Properties predicted by machine learning for real and hypothetical materials

Formula	Symmetry	System	Method	Remark	Result
Cu2Ti5Ta4O21	C2	-	ML-DFT-HSE06	-	electronic permittivity 5.11
Ta2CoOs	P4/mmm	-	ML-DFT-r2SCAN	-	bulk modulus 258 GPa
SrCu3Dy4O12	Im-3	-	ML-DFT-r2SCAN	-	formation energy -2.51 eV per atom
AlGaAs2–a-In0.6Hf0.4O1.7 interface	-	-	ML-r2SCAN with hybrid band edges	a learned potential made the glass; this method failed a lab check	electron barrier -0.83 eV
film of KInTe2(211) on t-HfO2(101), lattice match 3	-	-	ML-r2SCAN+rVV10 with HSE06 band edges	-	valence offset (film less substrate) 3.12 eV
Al2CrO5	C2/c	neutral Cr vacancy, Cr-rich	ML-r2SCAN+U	-	formation energy 10.19 eV
indium tellurate (In2TeO6)	F-43m	calculated at 300 K	ML-DFT-r2SCAN	-	isotopically pure lattice thermal conductivity 8.1 W/(m K)
Re3SAt7	Pmma	vacancy on the sulfur sublattice (V_S), at the defect's most favorable μ limit	ML-r2SCAN+rVV10 with HSE06 band edges	further charges may be stable	formation energy with Fermi level in mid gap 1.71 eV
BiRuO5	P-1	-	ML-r2SCAN+rVV10	-	estimated band gap 0.03 eV
VSi2 on AlGaN2(10-10)	-	-	ML-DFT-r2SCAN	-	interface energy 2.07 J/m²
Si-terminated lanthanum oxyorthosilicate (010) covered by bismuth(0001)	-	-	ML-r2SCAN+rVV10	this method failed a lab check	work of separation 0.35 J/m²
Zn0.68K0.23Y0.09Ox glass	-	-	ML-r2SCAN+rVV10	a learned potential made the glass	density 4.74 g/cm³